All values below are estimates from a machine-learned model of what the named method would give, not calculations or measurements. Some random noise has been added.

System: an overlayer of Zn(0001) on FeB-type HfSi(111) with 6.2e14 Cl atoms per square centimetre at the buried interface (remark: this method has passed no lab check, and failed one on pairs that react); functional: ML-predicted r2SCAN+rVV10; relaxed work of separation (impurity left on the energetically preferred surface): 0.4 J/m2.
For the interface between Pd(001) and ZrO2(101) (tetragonal zirconia structure) containing an amount of H equivalent to 0.58 ML (remark: not checked against measurements), the impurity-modified work of separation at the ML-predicted r2SCAN level of theory is 0.7 J/m2.
Question: For an overlayer of Pd(001) on C-ended tungsten carbide-type WC(0001) with 11.4 P atoms per square nanometre at the buried interface (remark: this method has passed no lab check, and failed one on pairs that react), what is the relaxed work of adhesion in ML-predicted r2SCAN+rVV10? Answer: 2.8 J/m².
Applied to the interface between NiAl(110) and CoSi2(110) (fluorite structure) containing 10.0 atoms/nm² of H (remark: not checked against measurements), ML-predicted r2SCAN gives the work of separation (relaxed, with the impurity staying on whichever surface gives the lower energy) as about 1.0 J/m².
As for the NiAl(110)/rhombohedral perovskite-type LaAlO3(10-10) stack with O at 0.38 monolayer coverage between the layers (remark: this method failed a lab check: a work of adhesion's change between two substrates), the relaxed adhesion energy (work per area to split the interface, minimized over which surface keeps the impurity) with ML-predicted r2SCAN+rVV10 comes out at 1.7 J/m².
With the ML-predicted r2SCAN functional, the relaxed work of separation (cost per unit area of detaching the film, with the impurity on the more favourable face) for the Cu(111)/In2O3(0001) (corundum structure) stack with 12.7 atoms of Cl per square nanometre between the layers (remark: not checked against measurements) works out to 0.1 J/m².
ML-predicted r2SCAN predicts the relaxed work of separation (cost per unit area of detaching the film, with the impurity on the more favourable face) for Bi(0001) on MoO2(-101) (tugarinovite structure) with an amount of Cl equivalent to 1.50 ML where the two meet (remark: not checked against measurements) to be about 0.1 J/m².
Checked the ML-predicted r2SCAN interfacial work of separation (both surfaces relaxed, impurity retained by the one that binds it more strongly) for Ga(010) on FeB-type TiSi(001) with a sheet density of 1.1e15 C atoms per cm² between them (remark: not checked against measurements) and got about 1.4 J/m2.
For Au(001) on Hf-ended orthorhombic perovskite-type SrHfO3(101) with O at a coverage of 1 ML where the two meet (remark: this method failed a lab check: a work of adhesion's change between two substrates), the work of separation (relaxed, with the impurity staying on whichever surface gives the lower energy) expected from ML-predicted r2SCAN+rVV10 is about 1.7 J/m².
The work of adhesion (energy per area to part the interface into relaxed surfaces, leaving the impurity where the energy is lower) obtained with ML-predicted r2SCAN for Bi(0001) on corundum-type Al2O3(0001) with 11.7 atoms of F per square nanometre between them (remark: not checked against measurements) is 1.55 J/m².
The ML-predicted r2SCAN+rVV10 number for the relaxed separation energy per unit area of Zn(0001)/AlF3(11-20) (rhombohedral trifluoride structure) with 6.5e14 atoms/cm² of S between film and substrate (remark: this method failed a lab check: a work of adhesion's change between two substrates) is 0.0 J/m².
In ML-predicted r2SCAN, the work of separation (relaxed, with the impurity staying on whichever surface gives the lower energy) associated with Cu(111) on SrO-ended cubic perovskite-type SrTiO3(001) with 9.2e14 atoms/cm² of Cr between them (remark: not checked against measurements) is 1.1 J/m2.
If you need the relaxed separation work (lower of the values for leaving the impurity on the film or on the substrate) for the Ir(111)/rutile-type RuO2(101) interface after the addition of 2/3 ML of Si (remark: not checked against measurements), ML-predicted r2SCAN gives 3.08 J/m².
ML-predicted r2SCAN predicts the relaxed work of separation (impurity left on the energetically preferred surface) for Rh(001) in contact with fluorite-type CaF2(111) across an interface containing 1.1e15 O atoms per square centimetre (remark: not checked against measurements) to be 0.06 J/m2.
We consider NiAl(110) on rock salt-type VC(001) with O at a dose of 9.1e14 cm^-2 between them (remark: not checked against measurements), for which the ML-predicted r2SCAN work of adhesion (energy per area to part the interface into relaxed surfaces, leaving the impurity where the energy is lower) is about 0.1 J/m2.
